A fitted model's guesses for known or invented materials.

Iridium incorporated on the nitrogen sublattice (IrN) in monoclinic InAl2N3 [Cm, no. 8] was studied in ML-HSE06 (remark: further charges may be stable), where its transition level above valence band (0/-1) equals 2.4 eV.
MnCrSe2 [C2/m] was studied in ML-r2SCAN, where its energy of formation equals -0.8 eV per atom.
Within ML-HSE06, amorphous Si60Al40 oxynitride with 36% N (remark: a learned potential made the glass) is found to have a predicted gap with tail states of 4.5 eV.
orthorhombic ordered Sr0.5Ca0.5Ag3 [Pmm2, no. 25] was studied in ML-r2SCAN, where its predicted band gap equals 0.0 eV.
Within ML-r2SCAN, the (110) face of cubic TaIr4Ga3 [Im-3m, no. 229] is found to have an adsorption energy of H by r2SCAN of -0.6 eV.
Within ML-PBEsol, the (11-1) face of monoclinic LaZr3Sb7As2Pd8 [Pm, no. 6] is found to have a work function of 4.4 eV.
Within ML-r2SCAN+rVV10, glassy GeAsSe (atomic ratio Ge:As:Se = 24:21:55) (remark: a learned potential made the glass) is found to have a density of 4.4 g/cm³.
The (110) face of cubic NdPd2Sn [Fm-3m, no. 225] was studied in ML-r2SCAN, where its surface energy equals 0.9 J/m².
Within ML-r2SCAN, Cl in Al at 850 K is found to have a free energy of segregation to grain boundaries of -1.4 eV.
Within ML-HSE06, monoclinic FrNpBr6 [C2/m, no. 12] is found to have a predicted band gap of 1.7 eV.
rhombohedral Ti6Cr3Se2 [R-3m, no. 166] was studied in ML-r2SCAN, where its plasma frequency equals 1.9 eV.
Within ML-r2SCAN, tetragonal Sc2RhZn [P4/mmm, no. 123] is found to have a predicted band gap of 0.0 eV.
cubic LiPtCu6 [Fm-3m, no. 225] was studied in ML-r2SCAN, quasi-harmonic to first order, where its mean linear thermal expansion at 300 K by r2SCAN equals 15 10⁻⁶/K.
Li3BiSn2O8 [P43212] was studied in ML-r2SCAN, where its energy of formation equals -1.7 eV per atom.
trigonal La2Sc3Ca4 [P-3m1, no. 164] was studied in ML-r2SCAN, where its shear modulus equals 15 GPa.
Within ML-r2SCAN, the (0001) surface of LaBiHfO6 [P312] is found to have a surface energy of 1.0 J/m².
amorphous H65Ta21C10Ca4 at 1.844 g/cm³ was studied in ML-r2SCAN (remark: a learned potential made the glass), where its static dielectric constant equals 12.
glassy Y–Al–Zr–Hf–O–N (29.8 at.% Y, 4.7 at.% Al, 4.3 at.% Zr, 3.8 at.% Hf, 36.8 at.% O and 20.7 at.% N) was studied in ML-r2SCAN (remark: a learned potential made the glass), where its static dielectric constant equals 20.
Within ML-r2SCAN on a learned potential's paths, indium interstitial migration in cubic InZr3Se4 [Pm-3m, no. 221] (path: the easiest) is found to have a migration barrier of 0.2 eV.
Within ML-r2SCAN, Ba2NpO5 [C2/c] is found to have a mean electron mass of 5 electron masses.
Within ML-PBEsol, the (0001) face of hexagonal Fe10Ga3Sb4 [P6_3/m, no. 176] is found to have a work function of 4.5 eV.
Within ML-r2SCAN, cubic Ti3GaC4 [Pm-3m, no. 221] is found to have a predicted band gap of 0.0 eV.
Within ML-r2SCAN+rVV10, tetragonal AuZn4 [I4/m, no. 87] is found to have a predicted band gap of 0.0 eV.
Interstitial N in Ga3AlN4 [P-43m] was studied in ML-HSE06 (remark: further charges may be stable), where its transition level above valence band (0/-1) equals 2.8 eV.